Zn2InAlSeTe4 in R3m, (01-12) surface
functional: ML-r²SCAN+rVV10
specific surface energy: 0.45 J/m²

Au2 O4 Sr1 in #88, Er substituting for Sr (ErSr)
functional: ML-r²SCAN with HSE06 band edges
remark: further charges may be stable; 4f levels left out
trap level Et − Ev (0/+1): 2.66 eV

Co1 Li1 S2 in #164, (0001) slab
functional: ML-DFT (r2SCAN)
specific surface energy: 0.62 J/m²

Zn2H8C6N2O11 in #15, neutral vacancy on the O sublattice (VO), O-rich
functional: ML-DFT (r2SCAN)
formation enthalpy: 3.39 eV

In7 Ni14 Pd1 Sm14 Y1 in #127, (1 0 0) slab
functional: ML-DFT (r2SCAN)
specific surface energy: 1.23 J/m²

Ag2 Sc5 Si2 in #64, (1 0 0) slab
functional: ML-DFT (r2SCAN)
WF: 4.00 eV

amorphous As10S78Si12
functional: ML-hybrid DFT (HSE06)
remark: a learned potential made the glass
predicted bandgap without tail states: 3.21 eV

amorphous SiCaAlOxNy (Si:Ca:Al = 56:26:18, O:N = 60:40)
functional: ML-r²SCAN+rVV10
remark: a learned potential made the glass
formation energy per atom (E_form): -2.36 eV per atom